ML-r2SCAN+rVV10 with HSE06 band edges gives P-4m2 InGaAs2(100) [zincblende (110)] on Fm-3m LiF(100) a valence-band edge of InGaAs₂ above that of LiF of 5.3 eV.